Estimates, from a fitted model

# ML-estimated band gap [eV]; ML-estimated Vickers hardness [GPa]; ML-estimated polycrystalline Young's modulus [GPa]
Si0.1Ba1.9Hg0.2B2S5.2 is 3.14 2.42 39.8
AgGeLaS₄ is 2.85 2.64 57
Ca₃Na₂O₁₂Se₄ is 5.16 2.76 59
Ta11(NiO6)5 is 3.50 9.4 233
Mg₁.₇Mn₀.₃Mo₃O₈ is 1.34 8.0 187
CaCuHoS₃ is 2.53 2.89 87
Na₂O₁₆Te₃W₃ is 3.73 4.06 74
Pt₀.₉₇Se₁.₉₆Te₀.₀₄ is 0.97 1.57 72
Zn₁.₆Cd₁.₄P₂ is 1.00 2.66 76
Mn₀.₉₅Re₀.₀₅O is 3.44 4.73 144
Na₀.₇Li₀.₃InTe₂O₆ is 4.05 3.71 65
CaO₁₀Si₃Yb₂ is 4.18 10.5 172
MnCuC3N3 is 3.05 2.42 30.2
trigonal Ag₂GeHgSe₄ (space group P3₁, No. 144) is 1.07 1.20 37.7
Ag5As(S2Cl)2 is 2.08 0.91 28.0
CsCoS2 is 1.22 1.90 36.4